At the ML-HSE06 with spin–orbit coupling level, the In0.5625Al0.4375As0.4375Sb0.5625/In0.0625Al0.9375As heterojunction, (001) orientation, at the in-plane lattice constant of In0.875Al0.125As (remark: this method failed a lab check) shows an electron barrier from the first layer into the second of -0.04 eV.